Estimated by a model fitted to DFT

LaAsTe(001) covered by BiI₃(011̄2) was studied in estimated r²SCAN+rVV10, where its ideal work of separation (W_sep) equals 0.83 J/m^2.
P2/c YTaO4(001) on Fd-3m Si(110) was studied in estimated r²SCAN+rVV10, where its ideal work of separation (W_sep) equals 1.23 J/m^2.
cubic C(100) covered by InNbO₄(110) was studied in estimated r²SCAN+rVV10, where its ideal work of separation (W_sep) equals 1.44 J/m^2.
Within estimated r²SCAN+rVV10, Ta₂N(0001) covered by ZrNi₃(0001) is found to have an ideal work of separation (W_sep) of 4.97 J/m^2.